* film of CuZn(110) on ZnO(112̄0): ML-r2SCAN+rVV10 with HSE06 band edges Schottky barrier to the conduction band 0.25 eV
* TiAl(101) on Sc2O3(110) (bixbyite structure): ML-r2SCAN+rVV10 with HSE06 band edges Schottky barrier to the conduction band 1.42 eV
* film of Cu(001) on Ti-ended CaTiO₃(010): ML-r2SCAN+rVV10 with HSE06 band edges Schottky barrier to the conduction band 0.37 eV
* film of Cr(110) on SnO₂(101): ML-r2SCAN+rVV10 with HSE06 band edges Schottky barrier to the conduction band -0.37 eV
* Sn(100) on CeO2(110) (fluorite structure): ML-r2SCAN+rVV10 with HSE06 band edges Schottky barrier to the conduction band 0.84 eV
* film of TiAl(101) on La-ended La₂SiO₅(010): ML-r2SCAN+rVV10 with HSE06 band edges Schottky barrier to the conduction band 1.69 eV
* Co(0001) on KCl(001) (rock salt structure): ML-r2SCAN+rVV10 with HSE06 band edges Schottky barrier to the conduction band 2.78 eV
* film of Cu(001) on TeO₂(100): ML-r2SCAN+rVV10 with HSE06 band edges Schottky barrier to the conduction band 1.73 eV
* film of Ag(111) on LaPO₄(010): ML-r2SCAN+rVV10 with HSE06 band edges Schottky barrier to the conduction band 3.60 eV
* film of Ir(001) on KCl(001): ML-r2SCAN+rVV10 with HSE06 band edges Schottky barrier to the conduction band 3.19 eV
* film of CuPd(110) on rutile-type GeO₂(101): ML-r2SCAN+rVV10 with HSE06 band edges Schottky barrier to the conduction band 0.82 eV
* TiAl(101) on PbWO4(101) (scheelite structure): ML-r2SCAN+rVV10 with HSE06 band edges Schottky barrier to the conduction band 1.24 eV
* film of Sn(100) on MgF₂(101): ML-r2SCAN+rVV10 with HSE06 band edges Schottky barrier to the conduction band 3.08 eV
* film of Mo(110) on Li₂CO₃(001): ML-r2SCAN+rVV10 with HSE06 band edges Schottky barrier to the conduction band 3.33 eV
* film of Al(111) on LaInO₃(100): ML-r2SCAN+rVV10 with HSE06 band edges Schottky barrier to the conduction band 0.87 eV
* Mo(110) on Bi2O3(−101) (bismite structure): ML-r2SCAN+rVV10 with HSE06 band edges Schottky barrier to the conduction band 1.19 eV
* Pd(001) on NaF(001) (rock salt structure): ML-r2SCAN+rVV10 with HSE06 band edges Schottky barrier to the conduction band 4.47 eV
* film of Pt(001) on Li₂SiO₃(100): ML-r2SCAN+rVV10 with HSE06 band edges Schottky barrier to the conduction band 3.98 eV
* film of Sb(0001) on TeO₂(101): ML-r2SCAN+rVV10 with HSE06 band edges Schottky barrier to the conduction band 1.66 eV
* film of Pt(001) on YAlO₃(001): ML-r2SCAN+rVV10 with HSE06 band edges Schottky barrier to the conduction band 4.24 eV
* film of Pd(001) on LaInO₃(100): ML-r2SCAN+rVV10 with HSE06 band edges Schottky barrier to the conduction band 2.00 eV
* Ni(111) on TeO2(101) (paratellurite structure): ML-r2SCAN+rVV10 with HSE06 band edges Schottky barrier to the conduction band 1.76 eV
* film of Ga(010) on diamond-type C(111): ML-r2SCAN+rVV10 with HSE06 band edges Schottky barrier to the conduction band 3.90 eV
* film of Rh(111) on CaTiO₃(100): ML-r2SCAN+rVV10 with HSE06 band edges Schottky barrier to the conduction band 0.44 eV
* Ni(111) on Ga2O3(01−12) (corundum structure): ML-r2SCAN+rVV10 with HSE06 band edges Schottky barrier to the conduction band 1.51 eV
* film of Re(0001) on zinc blende-type SiC(110): ML-r2SCAN+rVV10 with HSE06 band edges Schottky barrier to the conduction band 0.61 eV
* film of Sb(0001) on Li₃PO₄(110): ML-r2SCAN+rVV10 with HSE06 band edges Schottky barrier to the conduction band 5.33 eV
* film of Cu(001) on β-silicon nitride-type Si₃N₄(0001): ML-r2SCAN+rVV10 with HSE06 band edges Schottky barrier to the conduction band 3.76 eV
* film of Ni(111) on MgTiO₃(101̄4): ML-r2SCAN+rVV10 with HSE06 band edges Schottky barrier to the conduction band 1.27 eV
* film of Cu(111) on anatase-type TiO₂(101): ML-r2SCAN+rVV10 with HSE06 band edges Schottky barrier to the conduction band 0.15 eV
* Tl(0001) on Nb2O5(111) (B-type pentoxide structure): ML-r2SCAN+rVV10 with HSE06 band edges Schottky barrier to the conduction band 0.50 eV
* film of Cr(110) on corundum-type Ga₂O₃(112̄0): ML-r2SCAN+rVV10 with HSE06 band edges Schottky barrier to the conduction band 0.27 eV